According to ML-r2SCAN with HSE06 band edges, a F-for-Te substitution in cubic ruthenium ditelluride (remark: further charges may be stable) has a transition level above valence band (+1/0) of 0.72 eV.

At the ML-r2SCAN+rVV10 and PBEsol+U level, Ge16Te12SeS3 (R3m) shows an electronic permittivity of 31.7.

At the ML-HSE06 + SOC level, the interface of InAs with InGaSb (In content 50%) on a (001) InP substrate (remark: this method failed a lab check) shows an electron barrier from the first layer into the second of 0.79 eV.

According to ML-r2SCAN+rVV10 with HSE06 band edges, a Na interstitial defect in Al1 Mg1 Sb1 Te1 (Pm, #6) (optimal growth conditions for forming the defect) (remark: further charges may be stable) has a formation energy with Fermi level in mid gap of 0.65 eV.